# Learned estimates of DFT results for real and hypothetical materials (not simulated directly)

When Hf3Sc3CoTe2 (hafnium scandium cobalt telluride) [P-62m] is calculated with ML-r2SCAN, the predicted band gap is 0.00 eV. When the NbC(100)/ML TiS3 contact is calculated with ML-r2SCAN+rVV10 with HSE06 band edges (remark: this method failed a lab check), the electron barrier is 0.11 eV. When Mn migration by the vacancy mechanism in Mn2FeGe [Imm2] (path: the easiest) is calculated with ML-r2SCAN on a learned potential's paths, the migration barrier is 0.79 eV. We ran ML-r2SCAN+rVV10 on Fm-3m SrTe(100) on C2/m Lu2Si2O7(110) (remark: this method failed a lab check) and found that its work of separation is 0.62 J/m².